Q: What does ML-hybrid DFT (HSE06) give for Li2PbSiSe2S2 (Pc, no. 7)?
A: The high-frequency dielectric constant is 6.1.

Task: estimate the ML-hybrid DFT (HSE06) result for Mg3Ga2Si3O12 (Ia-3d).
Answer: high-frequency dielectric constant 3.0

Task: estimate the ML-DFT (r2SCAN) result for Tl3Sc5O12 (R3, no. 146).
Answer: ε∞ (r2SCAN) 5.2

Task: estimate the ML-PBEsol+U result for Er5Re2O12 (C2/m).
Answer: high-frequency dielectric constant 5.8

Q: What does ML-hybrid DFT (HSE06) give for K2Mn2CrO6 (C2, no. 5)?
A: The high-frequency dielectric constant is 4.0.

Q: What does ML-hybrid DFT (HSE06) give for BaZrS3 (barium zirconium trisulfide) (Pnma, no. 62)?
A: The high-frequency dielectric constant is 7.4.

Task: estimate the ML-r²SCAN+U result for BTeO4 (C2/m, no. 12).
Answer: high-frequency dielectric constant 3.9

Task: estimate the ML-hybrid DFT (HSE06) result for La2O2S (lanthanum oxysulphide) (P-3m1, no. 164).
Answer: high-frequency dielectric constant 4.6

Q: What does ML-DFT (r2SCAN) give for Fe3RhO6 (R-3)?
A: The high-frequency dielectric constant is 8.

Task: estimate the ML-hybrid DFT (HSE06) result for Rb3K2AtO6 (C2/m, no. 12).
Answer: high-frequency dielectric constant 2.9

Q: What does ML-r²SCAN+U and HSE06 give for BiMo2F8 (Immm, no. 71)?
A: The high-frequency dielectric constant is 2.9.

Task: estimate the ML-DFT (r2SCAN) result for NaSrPdH3 (P63/mmc).
Answer: high-frequency dielectric constant 5.4

Q: What does ML-r²SCAN+U and HSE06 give for MnWO4 (manganese(II) tungstate) (C2/m, no. 12)?
A: The high-frequency dielectric constant is 3.6.

Task: estimate the ML-DFT (r2SCAN) result for KB3CN2 (Cmcm, no. 63).
Answer: high-frequency dielectric constant 5.8

Task: estimate the ML-hybrid DFT (HSE06) result for Ac5La5In4O24 (Cc).
Answer: high-frequency dielectric constant 4.1

Q: What does ML-hybrid DFT (HSE06) give for Cs2PbCr2O8 (Pmm2)?
A: The high-frequency dielectric constant is 3.2.

Task: estimate the ML-DFT (r2SCAN) result for Sr2ZnO3 (C2/c, no. 15).
Answer: high-frequency dielectric constant 3.7

Task: estimate the ML-hybrid DFT (HSE06) result for Np3Sn3B2RhO18 (P42nm, no. 102).
Answer: high-frequency dielectric constant 4.6

Task: estimate the ML-r²SCAN and r²SCAN+rVV10 result for C14H19N7 (P-1, no. 2).
Answer: high-frequency dielectric constant 2.8

Q: What does ML-hybrid DFT (HSE06) give for Sr3Sc(CN2)2F5 (Cm)?
A: The high-frequency dielectric constant is 2.8.

Q: What does ML-hybrid DFT (HSE06) give for CsTaF6 (cesium hexafluorotantalate(V)) (Fm-3m, no. 225)?
A: The high-frequency dielectric constant is 1.9.

Q: What does ML-r²SCAN+U and HSE06 give for CoSnTa2O8 (Cmcm, no. 63)?
A: The high-frequency dielectric constant is 4.6.

Q: What does ML-hybrid DFT (HSE06) give for Na2Y2HfAs8S9 (Pna21, no. 33)?
A: The high-frequency dielectric constant is 6.7.

Task: estimate the ML-hybrid DFT (HSE06) result for PbSr2CaSe4 (Cmcm, no. 63).
Answer: high-frequency dielectric constant 6.0